ML-r²SCAN+rVV10 predicts that the (010) surface of Cs<sub>2</sub>Ge<sub>2</sub>S<sub>5</sub> (C2/c) (from the bulk band edges) has an ionization potential of 5.3 eV.
ML-r²SCAN gives the (-122) surface of AsZrO<sub>4</sub> (P-1) (from the bulk band edges) an ionization potential of 7.3 eV.
ML-HSE06 gives the (110) surface of Li<sub>5</sub>TaO<sub>5</sub> (C2/m) (from the bulk band edges) an ionization potential of 6.5 eV.
ML-r²SCAN+rVV10 predicts that the (010) surface of Be2ZnTe3 (Cc) (from the bulk band edges) has an ionization potential of 5.4 eV.